| crystal | symmetry | theory | predicted band gap [eV] |
|---|---|---|---|
| KTlSiS4 | P21/m | ML-HSE06 | 2.34 |
| InZrGe | P4/nmm, tetragonal | ML-HSE06 | 0.00 |
| Y2TeO6 | P212121, orthorhombic | ML-HSE06 | 5.20 |
| V2TaTe4S2 | P63/m, hexagonal | ML-HSE06 | 0.00 |
| Ca6P3F | Cmc21, orthorhombic | ML-HSE06 | 0.00 |
| MgF2N3 | P63/mcm, hexagonal | ML-GW (G0W0 from HSE06) | 9.60 |
| Pt5Ga9In4Ba2 | Pa-3, cubic | ML-HSE06 | 0.00 |
| LaY3O6 | Cmc21, orthorhombic | ML-G0W0 with spin-orbit coupling | 5.95 |